Q: What does ML-DFT-r2SCAN give for the a-SiO2/a-HfO2 heterostructure with a ternary oxide interlayer of 75 cation% Nb and 25 cation% Ti (remark: a learned potential made the glass; this method failed a lab check; the HfO2 is largely crystalline)?
A: The threshold voltage shift ΔVth is -0.199 V.

Q: What does ML-DFT-r2SCAN give for amorphous SiO2/HfO2 with an oxide layer of 50% Ta and 50% Nb, at 10.9×10¹⁴ cations/cm² (remark: a learned potential made the glass; this method failed a lab check; the HfO2 is largely crystalline)?
A: The threshold voltage shift ΔVth is -0.222 V.

Q: What does ML-DFT-r2SCAN give for amorphous SiO2/HfO2 with an oxide layer of 75% Ho and 25% Lu (remark: a learned potential made the glass; this method failed a lab check; the HfO2 is largely crystalline)?
A: The threshold voltage shift ΔVth is -0.314 V.

Task: estimate the ML-DFT-r2SCAN result for the a-SiO2/a-HfO2 interface with Ac–Nb oxide interlayer (cation ratio 50:50, total cation dose 10.9×10¹⁴ cm⁻²) (remark: a learned potential made the glass; this method failed a lab check; the HfO2 is largely crystalline).
Answer: threshold voltage shift ΔVth -0.388 V

Task: estimate the ML-DFT-r2SCAN result for the a-SiO2/a-HfO2 heterostructure with a ternary oxide interlayer of 75 cation% Pr and 25 cation% Be (remark: a learned potential made the glass; this method failed a lab check; the HfO2 is largely crystalline).
Answer: threshold voltage shift ΔVth -0.487 V

Q: What does ML-DFT-r2SCAN give for amorphous SiO2/HfO2 with an oxide layer of 75% Sr and 25% Tm (remark: a learned potential made the glass; this method failed a lab check; the HfO2 is largely crystalline)?
A: The threshold voltage shift ΔVth is -0.974 V.

Task: estimate the ML-DFT-r2SCAN result for the a-SiO2/a-HfO2 heterostructure with a ternary oxide interlayer of 75 cation% Na and 25 cation% C (remark: a learned potential made the glass; this method failed a lab check; the HfO2 is largely crystalline).
Answer: threshold voltage shift ΔVth -1.441 V

Q: What does ML-DFT-r2SCAN give for the a-SiO2/a-HfO2 heterostructure with a ternary oxide interlayer of 75 cation% B and 25 cation% Ag (remark: a learned potential made the glass; this method failed a lab check; the HfO2 is largely crystalline)?
A: The threshold voltage shift ΔVth is -0.624 V.

Q: What does ML-DFT-r2SCAN give for the a-SiO2/a-HfO2 heterostructure with a ternary oxide interlayer of 75 cation% B and 25 cation% Ge (remark: a learned potential made the glass; this method failed a lab check; the HfO2 is largely crystalline)?
A: The threshold voltage shift ΔVth is -0.151 V.

Q: What does ML-DFT-r2SCAN give for the a-SiO2/a-HfO2 heterostructure with a ternary oxide interlayer of 50 cation% Pr and 50 cation% W (remark: a learned potential made the glass; this method failed a lab check; the HfO2 is largely crystalline)?
A: The threshold voltage shift ΔVth is -0.383 V.

Q: What does ML-DFT-r2SCAN give for the a-SiO2/a-HfO2 heterostructure with a ternary oxide interlayer of 75 cation% U and 25 cation% Nb (remark: a learned potential made the glass; this method failed a lab check; the HfO2 is largely crystalline)?
A: The threshold voltage shift ΔVth is -0.248 V.

Task: estimate the ML-DFT-r2SCAN result for the a-SiO2/a-HfO2 heterostructure with a ternary oxide interlayer of 75 cation% Sr and 25 cation% Pm (remark: a learned potential made the glass; this method failed a lab check; the HfO2 is largely crystalline).
Answer: threshold voltage shift ΔVth -1.038 V

Task: estimate the ML-DFT-r2SCAN result for the a-SiO2/a-HfO2 heterostructure with a ternary oxide interlayer of 50 cation% Mo and 50 cation% Zr (remark: a learned potential made the glass; this method failed a lab check; the HfO2 is largely crystalline).
Answer: threshold voltage shift ΔVth -0.177 V

Task: estimate the ML-DFT-r2SCAN result for the a-SiO2/a-HfO2 heterostructure with a ternary oxide interlayer of 75 cation% Be and 25 cation% Ge (remark: a learned potential made the glass; this method failed a lab check; the HfO2 is largely crystalline).
Answer: threshold voltage shift ΔVth 0.133 V

Q: What does ML-DFT-r2SCAN give for amorphous SiO2/HfO2 with an oxide layer of 75% Cs and 25% Ag (remark: a learned potential made the glass; this method failed a lab check; the HfO2 is largely crystalline)?
A: The threshold voltage shift ΔVth is -2.022 V.

Task: estimate the ML-DFT-r2SCAN result for the a-SiO2/a-HfO2 heterostructure with a ternary oxide interlayer of 50 cation% Ce and 50 cation% Ti (remark: a learned potential made the glass; this method failed a lab check; the HfO2 is largely crystalline).
Answer: threshold voltage shift ΔVth -0.388 V

Task: estimate the ML-DFT-r2SCAN result for the a-SiO2/a-HfO2 heterostructure with a ternary oxide interlayer of 75 cation% Dy and 25 cation% In (remark: a learned potential made the glass; this method failed a lab check; the HfO2 is largely crystalline).
Answer: threshold voltage shift ΔVth -0.316 V

Q: What does ML-DFT-r2SCAN give for the a-SiO2/a-HfO2 heterostructure with a ternary oxide interlayer of 75 cation% Mg and 25 cation% Ho (remark: a learned potential made the glass; this method failed a lab check; the HfO2 is largely crystalline)?
A: The threshold voltage shift ΔVth is -0.341 V.

Q: What does ML-DFT-r2SCAN give for the a-SiO2/a-HfO2 heterostructure with a ternary oxide interlayer of 50 cation% Ce and 50 cation% W (remark: a learned potential made the glass; this method failed a lab check; the HfO2 is largely crystalline)?
A: The threshold voltage shift ΔVth is -0.474 V.

Task: estimate the ML-DFT-r2SCAN result for amorphous SiO2/HfO2 with a dipole layer of Tl oxide (10.9×10¹⁴ cations/cm²) (remark: a learned potential made the glass; this method failed a lab check; the HfO2 is largely crystalline).
Answer: threshold voltage shift ΔVth -1.157 V

Task: estimate the ML-DFT-r2SCAN result for amorphous SiO2/HfO2 with an oxide layer of 50% Na and 50% P, at 3.6×10¹⁴ cations/cm² (remark: a learned potential made the glass; this method failed a lab check; the HfO2 is largely crystalline).
Answer: threshold voltage shift ΔVth -0.996 V

Q: What does ML-DFT-r2SCAN give for SiO2/HfO2 (amorphous, dipole layer: Ce oxide) (remark: a learned potential made the glass; this method failed a lab check; the HfO2 is largely crystalline)?
A: The threshold voltage shift ΔVth is -0.486 V.

Task: estimate the ML-DFT-r2SCAN result for amorphous SiO2/HfO2 with an oxide layer of 75% Ga and 25% Al (remark: a learned potential made the glass; this method failed a lab check; the HfO2 is largely crystalline).
Answer: threshold voltage shift ΔVth 0.151 V

Q: What does ML-DFT-r2SCAN give for amorphous SiO2/HfO2 with an oxide layer of 50% Nb and 50% Pa (remark: a learned potential made the glass; this method failed a lab check; the HfO2 is largely crystalline)?
A: The threshold voltage shift ΔVth is -0.202 V.